Predictions of a model fitted to DFT for materials that may not exist (not first-principles results):

According to ML-r²SCAN, Cs3La2ScS6 in C2/m has a hole effective mass of 1.39 m_0.
At the ML-r²SCAN level, Ho<sub>3</sub>GaO<sub>6</sub> in No. 148 shows a hole effective mass of 3.6 m_0.
At the ML-r²SCAN level, Cs<sub>2</sub>Zn<sub>3</sub>F<sub>8</sub> in No. 12 shows a hole effective mass of 7.7 m_0.
At the ML-r²SCAN level, Ba<sub>3</sub>Ga<sub>2</sub>SnO<sub>8</sub> in No. 164 shows a hole effective mass of 5.0 m_0.